Calculated results with some random noise added

According to approximate HSE06, Y on Ge's site next to Y on Ge's site in α-quartz GeO2 in P3121 (remark: Y_Ge can rearrange into a lower defect) has a binding energy of the complex (positive = bound) for neutral defects of 2.54 eV.
According to approximate r2SCAN, He interstitial migration in wurtzite zinc monoxide in P6_3mc (net charge 0) has an energy barrier for migration along [0 0 1] of 0.73 eV.
According to approximate HSE06, N on O's site next to a vacancy of Y in cubic Y2O3 in Ia-3 (remark: N_O–v_Y(-4) may not be converged) has a binding energy of the complex (positive = bound) for (N_O–V_Y)^4- formed from N_O^- + V_Y^3- of -1.28 eV.
According to approximate HSE06, N on S's site next to a vacancy of W in 2H-WS2 in P63/mmc has an ε(-/0) − Ev of 0.47 eV.
At the approximate r2SCAN level, H migration by the interstitial mechanism in Ni in Fm-3m (fcc) shows a barrier to long-range migration in three dimensions of 1.03 eV.
According to approximate HSE06, the V_O-V_O associate in zircon (ZrSiO4) has an ε(0/+) − Ev of 3.43 eV.
According to approximate HSE06, the Al_Si-Ga_Si associate in diamond cubic elemental silicon has a binding energy of the complex (positive = bound) for EF = Ev + Eg/2 of -0.66 eV.
At the approximate HSE06 level, the Ca_La-Hf_Al associate in rhombohedral lanthanum aluminium oxide in R-3c shows a binding energy of the complex (positive = bound) for (Ca_La–Hf_Al)^0 formed from Ca_La^- + Hf_Al^+ of 0.49 eV.
At the approximate HSE06 level, N on O's site in bixbyite In2O3 in Ia-3 shows an Ec − ε(2+/3+) of 1.4 eV.
According to approximate r2SCAN, F migration by the vacancy mechanism in Sc2O3 in Ia-3 (bixbyite, on O's site, paired with a vacancy of O, charge +3) (remark: The guest and the vacancy have formal charges of one sign, so they may repel, and be kept together only by the definition) has a barrier to long-range migration in three dimensions of 0.95 eV.
At the approximate r2SCAN level, Sb interstitial migration in corundum aluminum(III) oxide in R-3c (singly negative) (remark: In r2SCAN a form with the displaced host atom further from the guest, or the host further rearranged, lies up to 0.2 eV below the lowest compact form) shows a barrier to long-range migration in three dimensions of 0.73 eV.
According to approximate HSE06, the Ca_Ga-Mg_Ga associate in β-gallium sesquioxide has a binding energy of the complex (positive = bound) for EF = Ev + Eg/2 of -0.61 eV.
According to approximate r2SCAN, Mo interstitial migration in zinc-blende ZnSe in F-43m (triply positive, unpaired electrons: 3) has a barrier to long-range migration in three dimensions of 1.3 eV.
According to approximate HSE06, the C_O-V_O associate in m-zirconium(IV) oxide has an ε(-/0) − Ev of 4.69 eV.
At the approximate HSE06 level, the V_Be-V_Be associate in wurtzite beryllium monoxide in P6_3mc (remark: v_Be–v_Be(-4) may not be converged; v_Be–v_Be can rearrange into a lower defect) shows a binding energy of the complex (positive = bound) for (V_Be–V_Be)^4- formed from V_Be^2- + V_Be^2- of -2.74 eV.
At the approximate HSE06 level, the As_C-S_C associate in cubic diamond (carbon) shows a binding energy of the complex (positive = bound) for (As_C–S_C)^2+ formed from As_C^+ + S_C^+ of -2.19 eV.